Estimated by a model fitted to DFT

crystal, method, remark, work of separation [J/m²]
fcc Cu(111) deposited on orthorhombic GaO2H(100), ML-estimated r2SCAN+rVV10, this method failed a lab check: work of separation, 0.62
orthorhombic Ag3Sn(001) deposited on rhombohedral RbTbSe2(10-14), ML-estimated r2SCAN+rVV10, this method failed a lab check: work of separation, 0.55
rhombohedral Bi(0001) deposited on perovskite KMgH3(110), ML-estimated r2SCAN+rVV10, this method failed a lab check: work of separation, 0.28
cubic GaN(111)A deposited on rhombohedral B6As(0001), ML-estimated r2SCAN+rVV10, -, 3.51
tetragonal TaO2(100) deposited on rhombohedral Bi4Se3(0001), ML-estimated r2SCAN+rVV10, -, 0.33
cubic LaAlO3(110) deposited on orthorhombic NdGaO3(100), ML-estimated r2SCAN+rVV10, -, 3.37
cubic ZrMo2(111) deposited on cubic PbTe(100), ML-estimated r2SCAN+rVV10, this method failed a lab check: work of separation, 2.6
bcc Li(110) deposited on rhombohedral CuAlO2(01-12), ML-estimated r2SCAN+rVV10, this method failed a lab check: work of separation, 1.03
Pm-3n Mo3Ge(100) on I4/mmm K2UO4(001), ML-estimated r2SCAN+rVV10, this method failed a lab check: work of separation, 1.18
LaScO3(001) with an Os(0001) overlayer, ML-estimated r2SCAN+rVV10, this method failed a lab check: a work of adhesion's change between two substrates, 1.65
cubic VN(100) deposited on orthorhombic ThSe2(101), ML-estimated r2SCAN+rVV10, this method failed a lab check: work of separation, 0.51
orthorhombic FeAl3Si2(110) deposited on tetragonal Sn(110), ML-estimated r2SCAN+rVV10, -, 1.68
Cu3Au(111) on MgB-ended MgB2(10−14) (aluminium diboride structure), ML-estimated r2SCAN+rVV10, "this method has passed no lab check, and failed one on pairs that react", 2.52
Fm-3m InTe(110) on Fm-3m Al(100), ML-estimated r2SCAN+rVV10, -, 0.95
cubic ScPt3(111) deposited on fcc Ni(111), ML-estimated r2SCAN+rVV10, -, 3.92
emplectite BiCuS2(001) deposited on tetragonal Ba2ZrO4(001), ML-estimated r2SCAN+rVV10, -, 0.62